Estimated by a model fitted to DFT

We ran surrogate HSE06 on Lu on Hf's site next to Sn on Hf's site in monoclinic HfO2 (P21/c) and found that its complex binding energy (n-type limit, EF = Ec, positive means attraction) is -0.32 eV.
We ran ML-estimated HSE06 on B on Al's site next to Sn on Al's site in wurtzite AlN (P63mc) and found that its complex binding energy (neutral defects, positive means attraction) is 0.48 eV.
We ran ML-estimated HSE06 on the sodium–nitrogen complex (NaAl–NO) in α-Al2O3 (R-3c) and found that its complex binding energy (N_O (q = +3) + Na_Al (q = +1) ⇌ (N_O-Na_Al) (q = +4), positive means attraction) is 3.68 eV.
When the sodium–fluorine complex (Na_i–F_i) in diamond cubic Si is calculated with ML-predicted HSE06, the complex binding energy (F_i (q = +1) + Na_i (q = +1) ⇌ (F_i-Na_i) (q = +2), positive means attraction) is -0.15 eV.
We ran ML-HSE06 on the oxygen–cadmium complex (O_i–Cd_Si) in 4H-SiC and found that its complex binding energy (Cd_Si (q = -1) + O_i (q = 0) ⇌ (Cd_Si-O_i) (q = -1), positive means attraction) is 0.96 eV.
When the yttrium–lutetium complex (YSi–LuSi) in beta-Si3N4 is calculated with estimated HSE06, the complex binding energy (Lu_Si (q = 0) + Y_Si (q = 0) ⇌ (Lu_Si-Y_Si) (q = 0), positive means attraction) is 0.52 eV.
When Be on In's site next to Ti on Zn's site in InGaZnO4 (P2/m) (an ordered alloy) is calculated with estimated HSE06, the complex binding energy (neutral defects, positive means attraction) is 2.99 eV.